## tetragonal Y2AlF2 in No. 139
ML-DFT (r2SCAN) results
lowest plasma frequency ωp: 1.2 eV